These calculated values have been blurred a little, so none is exact

[approximate HSE06] crystalline InGaZnO4, with Ga and Zn ordered in rows, interstitial F atom immediately neighbouring substitutional Al on the Ga site (remark: Al_Ga–F_i(+1) can rearrange into a lower defect; Al_Ga–F_i can rearrange into a lower defect): distance of the +1/0 level below the conduction band = 2.22 eV
[approximate HSE06] β-Ga2O3, complex of Al substituting for Ga and a C atom occupying an O site: ε(-1/-2) measured down from the conduction band edge = 0.34 eV
[approximate HSE06] baddeleyite (ZrO2), Al on Zr's site next to Y on Zr's site (remark: the host may rearrange around Al_Zr–Y_Zr(0)): depth of the 0/-2 level below the CBM = 3.88 eV